Estimates, from a fitted model

For each compound: ML-estimated band gap E_g [eV]; ML-estimated formation enthalpy [eV/atom]
ZnCu2Si0.36Sn0.64S4: 1.84 -0.62
K0.94Na0.06AlAs2O7: 5.30 -2.08
Cd0.97Zn0.03Te: 1.52 -0.51
KP4AuO12 (space group P21/c): 2.80 -2.09
Tb1.4Nd0.6O3: 4.41 -3.82
CuGa0.9In0.1Se2: 1.59 -0.57
Cd0.88Zn0.12O: 2.58 -1.38
Hg0.97Zn0.03S: 1.39 -0.28
Sn0.9In0.1O2: 3.88 -1.96
Ba2MoO5: 3.48 -2.80
SrSi0.15Ge0.85O3: 4.76 -2.76
CaTeMo2O9 (space group P21): 3.29 -2.09
MoS0.3Te1.7: 0.97 -0.41
Li0.2Rb0.8GdF4: 8.91 -3.97
TaSnRh: 1.37 -0.51
YbCe0.9Bi0.1S3: 1.29 -2.19
Bi2O2.4Se0.6: 1.29 -1.12
Sc0.2Mg1.8Si: 0.70 -0.31
Ba3AgHfS6 (space group R-3c): 2.28 -1.91
Fe2Co3Te6O18: 2.61 -1.28
K4ZnH0.06As1.94: 1.42 -0.53
KYCdSe3: 2.55 -1.54
KSn2Cl5: 3.86 -1.40
Cs19Cd7Ge4H19Se19N4: 2.22 -0.72
Sn0.6Si0.4S2: 2.78 -0.62
CsLaSiTe4: 1.89 -1.07
Fe1.99Ni0.01O3: 2.16 -1.70
K6Ag3Bi4F21: 3.75 -2.37
ScP3(PbO4)3: 4.27 -2.40
Sr3WO7: 3.59 -2.89
TlZnPSe: 1.10 -0.39
Si0.03Ge0.97S: 1.65 -0.36